# ML estimates for known or invented materials

Compound; Theory; Remark; Result
In0.4375Ga0.5625As/GaAs0.375Sb0.625 on In0.5Al0.5As(001); ML-HSE06 + spin-orbit coupling; this method failed a lab check; band offset VBM(In0.4375Ga0.5625As) − VBM(GaAs0.375Sb0.625) -0.50 eV
Zn0.3125Cd0.6875Se/In0.1875Ga0.8125As0.5625Sb0.4375 on a (001) InP substrate; ML-HSE06 + spin-orbit coupling; this method failed a lab check; band offset VBM(Zn0.3125Cd0.6875Se) − VBM(In0.1875Ga0.8125As0.5625Sb0.4375) -1.20 eV
Zn0.25Cd0.75Se/In0.625Ga0.375As0.4375Sb0.5625 on a (001) GaAs substrate; ML-HSE06 + spin-orbit coupling; this method failed a lab check; band offset VBM(Zn0.25Cd0.75Se) − VBM(In0.625Ga0.375As0.4375Sb0.5625) -1.54 eV
GaAs0.3125Sb0.6875/In0.125Al0.5Ga0.375Sb on a (001) AlSb substrate; ML-HSE06 + spin-orbit coupling; this method failed a lab check; band offset VBM(GaAs0.3125Sb0.6875) − VBM(In0.125Al0.5Ga0.375Sb) 0.21 eV
InSb/In0.4375Al0.5625Sb on a (001) In0.5Ga0.5Sb substrate; ML-HSE06 + spin-orbit coupling; this method failed a lab check; band offset VBM(InSb) − VBM(In0.4375Al0.5625Sb) 0.38 eV
In0.3125Ga0.6875As/GaAs0.75Sb0.25 on a (001) InP substrate; ML-HSE06 + spin-orbit coupling; this method failed a lab check; band offset VBM(In0.3125Ga0.6875As) − VBM(GaAs0.75Sb0.25) -0.23 eV
Si0.25Ge0.75/In0.375Al0.25Ga0.375As0.5625P0.4375 on a (001) Si substrate; ML-HSE06 + spin-orbit coupling; this method failed a lab check; band offset VBM(Si0.25Ge0.75) − VBM(In0.375Al0.25Ga0.375As0.5625P0.4375) 0.55 eV
InAs0.5Sb0.5/Al0.1875Ga0.8125Sb on a (001) In0.875Al0.125As substrate; ML-HSE06 + spin-orbit coupling; this method failed a lab check; band offset VBM(InAs0.5Sb0.5) − VBM(Al0.1875Ga0.8125Sb) -0.03 eV
In0.125Ga0.875As0.875P0.125/Al0.5625Ga0.4375As on Si(001); ML-HSE06 + spin-orbit coupling; this method failed a lab check; band offset VBM(In0.125Ga0.875As0.875P0.125) − VBM(Al0.5625Ga0.4375As) 0.32 eV
Al0.125Ga0.875As/In0.0625Al0.4375Ga0.5As on a (001) Al0.4375Ga0.5625As substrate; ML-HSE06 + spin-orbit coupling; this method failed a lab check; band offset VBM(Al0.125Ga0.875As) − VBM(In0.0625Al0.4375Ga0.5As) 0.16 eV
Ge/GaAs0.9375P0.0625 on a (001) GaAs substrate; ML-HSE06 + spin-orbit coupling; this method failed a lab check; band offset VBM(Ge) − VBM(GaAs0.9375P0.0625) 0.59 eV
MgS0.5Se0.25Te0.25/Zn0.125Cd0.25Mg0.625Se on a (001) InP substrate; ML-HSE06 + spin-orbit coupling; this method failed a lab check; band offset VBM(MgS0.5Se0.25Te0.25) − VBM(Zn0.125Cd0.25Mg0.625Se) 0.23 eV
AlAs/AlAs0.5Sb0.5 on a (001) InP substrate; ML-HSE06 + spin-orbit coupling; this method failed a lab check; band offset VBM(AlAs) − VBM(AlAs0.5Sb0.5) -0.39 eV
AlAs0.875P0.125/Ge on a (110) Si0.25Ge0.75 substrate; ML-HSE06 + spin-orbit coupling; this method failed a lab check; band offset VBM(AlAs0.875P0.125) − VBM(Ge) -1.34 eV
In0.4375Ga0.5625P/AlAs0.9375Sb0.0625 on a (001) In0.25Al0.75As substrate; ML-HSE06 + spin-orbit coupling; this method failed a lab check; band offset VBM(In0.4375Ga0.5625P) − VBM(AlAs0.9375Sb0.0625) 0.04 eV
GaAs0.375Sb0.625/In0.875Al0.125As0.4375P0.5625 on a (001) InP0.9375Sb0.0625 substrate; ML-HSE06 + spin-orbit coupling; this method failed a lab check; band offset VBM(GaAs0.375Sb0.625) − VBM(In0.875Al0.125As0.4375P0.5625) 0.74 eV
In0.75Ga0.25As0.6875P0.3125/GaSb on a (001) GaSb substrate; ML-HSE06 + spin-orbit coupling; this method failed a lab check; band offset VBM(In0.75Ga0.25As0.6875P0.3125) − VBM(GaSb) -0.52 eV
InAs0.75P0.25/In0.75Al0.25As0.0625Sb0.9375 on a (001) GaSb substrate; ML-HSE06 + spin-orbit coupling; this method failed a lab check; band offset VBM(InAs0.75P0.25) − VBM(In0.75Al0.25As0.0625Sb0.9375) -0.74 eV
Zn0.5Cd0.5Se/AlAs0.125P0.875 on GaAs(001); ML-HSE06 + spin-orbit coupling; this method failed a lab check; band offset VBM(Zn0.5Cd0.5Se) − VBM(AlAs0.125P0.875) -0.01 eV
Zn0.625Mg0.375S0.875Te0.125/In0.4375Ga0.5625As0.5625Sb0.4375 on a (001) In0.875Ga0.125As substrate; ML-HSE06 + spin-orbit coupling; this method failed a lab check; band offset VBM(Zn0.625Mg0.375S0.875Te0.125) − VBM(In0.4375Ga0.5625As0.5625Sb0.4375) -1.23 eV
In0.5Al0.5As/In0.4375Al0.25Ga0.3125As0.125P0.875 on a (001) InP substrate; ML-HSE06 + spin-orbit coupling; this method failed a lab check; band offset VBM(In0.5Al0.5As) − VBM(In0.4375Al0.25Ga0.3125As0.125P0.875) 0.05 eV
In0.9375Ga0.0625As/In0.125Ga0.875Sb on a (001) GaSb substrate; ML-HSE06 + spin-orbit coupling; this method failed a lab check; band offset VBM(In0.9375Ga0.0625As) − VBM(In0.125Ga0.875Sb) -0.59 eV
Al0.4375Ga0.5625As0.375P0.625/In0.6875Al0.125Ga0.1875As0.1875P0.8125 on In0.25Al0.75As(001); ML-HSE06 + spin-orbit coupling; this method failed a lab check; band offset VBM(Al0.4375Ga0.5625As0.375P0.625) − VBM(In0.6875Al0.125Ga0.1875As0.1875P0.8125) 0.11 eV
Al0.0625Ga0.9375P/In0.0625Ga0.9375As on a (110) GaAs substrate; ML-HSE06 + spin-orbit coupling; this method failed a lab check; band offset VBM(Al0.0625Ga0.9375P) − VBM(In0.0625Ga0.9375As) -0.40 eV